Estimates for ideal, clean interfaces

NbRh3(111) [Pm-3m] on V2AlC(0001) [P6_3/mmc]; ML-predicted r²SCAN+rVV10; W_sep: 5.5 J/m^2
MgO(100) [Fm-3m] on FeGa3(001) [P4_2/mnm]; ML-predicted r²SCAN+rVV10; W_sep: 0.81 J/m^2